Estimated by a model fitted to DFT

α-quartz SiO2 (space group P3221), Mg on Si's site next to interstitial Cu by ML-HSE06 hybrid DFT -> binding energy (positive if they attract) (Fermi level at the conduction band's bottom) -0.39 eV
4H-SiC (space group P63mc), Bi on Si's site next to Fe on C's site by ML-estimated HSE06 hybrid DFT -> binding energy (positive if they attract) (Bi_Si(+1) + Fe_C(+2) → Bi_Si–Fe_C(+3)) -0.43 eV
wurtzite GaN (space group P63mc), Br on N's site next to S on N's site by ML-HSE06 hybrid DFT -> binding energy (positive if they attract) (between neutral defects) -0.01 eV
diamond cubic Si (space group Fd-3m, No. 227), Sn substitutional adjacent to an Au substitutional by estimated HSE06 hybrid DFT -> binding energy (positive if they attract) (Au_Si(-1) + Sn_Si(0) → Au_Si–Sn_Si(-1)) 0.23 eV
monoclinic HfO2 (space group P21/c, No. 14), Na at an interstitial site adjacent to a La substitutional on Hf by ML-estimated HSE06 hybrid DFT -> binding energy (positive if they attract) (between neutral defects) 5.14 eV
baddeleyite (ZrO2), Zr vacancy adjacent to a La substitutional on Zr by estimated HSE06 hybrid DFT -> binding energy (positive if they attract) (La_Zr(-1) + v_Zr(-4) → La_Zr–v_Zr(-5)) -0.16 eV